compound  symmetry  theory  result
Na3Li3Ga2Cl12  #230  ML-r²SCAN + spin-orbit coupling  magnitude of the conduction-band spin splitting 0 meV
Sr3VO5  #54  ML-r²SCAN+U  max. phonon frequency 818 cm-1